Neither calculated nor measured, every value below is a machine-learned model's estimate of what the named method would find. Some random noise has been added.

If estimated r2SCAN is used for Ag (111) on PtCoO2 (01-12) (delafossite structure) with an amount of F equivalent to 0.83 ML between them (remark: not checked against measurements), the resulting relaxed work of adhesion is 1.50 J/m^2.
At the estimated r2SCAN level, the segregation energy (energy change on moving the dopant from inside the semiconductor to its most stable interface site) for Li on Si (100) with the Sc interstitial at the interface (remark: an idealized interface) is -1.1 eV.
Q: What is the estimated r2SCAN interfacial segregation energy (energy at the preferred interface site, taking the semiconductor interior as zero) for the F_i defect at the interface of Zr5Si3 (Mn5Si3 type) on Ge (110) (remark: an idealized interface)? A: -2.7 eV.
Modelling Au on B's site next to F on N's site in BN (F-43m) with estimated HSE06, one finds that the complex binding energy (positive means attraction) for neutral pair from neutral constituents is 4.6 eV.
The estimated HSE06 number for the binding energy (positive if they attract) (between neutral defects) of Ga on Si's site next to interstitial S in diamond cubic Si (Fd-3m) is 0.8 eV.
The entry for an antimony-for-selenium substitution next to aluminum at an interstitial site in zinc-blende ZnSe (F-43m, #216) records the estimated HSE06 pairing energy (neutral defects, energy cost of separating the pair) as 3.50 eV.
Turning to Ag (111)/SiO2 (101) (α-cristobalite structure) with 7.3 atoms of Cl per square nanometre between film and substrate (remark: this method failed a lab check: a work of adhesion's change between two substrates), the estimated r²SCAN+rVV10 film-substrate work of separation (including relaxation, with the impurity remaining on the surface where it is more stable) amounts to 0.2 J/m^2.
If estimated HSE06 is used for Co at an interstitial site trapped by a complex of one vacancy and one Ge on adjoining lattice sites in diamond cubic Si (Fd-3m), the resulting interstitial detachment energy (cost of moving the added interstitial far from the cluster, all species neutral) is 4.2 eV.
If estimated HSE06 is used for the hydrogen–nickel complex (H_i–Ni_i) in diamond cubic silicon, the resulting binding energy (positive if they attract) (between neutral defects) is 1.3 eV.
With exchange and correlation described by estimated r²SCAN+rVV10, the work of separation after relaxation for Cr (110) in contact with Si2N2O (010) (sinoite structure) across an interface containing 1.3e15 C atoms per square centimetre (remark: this method failed its lab check) is about 1.5 J/m^2.
With the estimated r2SCAN functional, the segregation energy (energy change on moving the dopant from inside the semiconductor to its most stable interface site) for a single Ru interstitial at the Ge (100) face beneath a layer of Sc (hcp) (remark: an idealized interface) works out to -2.3 eV.
